As6Cu3Fe4O24 [P-1] by ML-r2SCAN+U → stiffness coefficient c12 70 GPa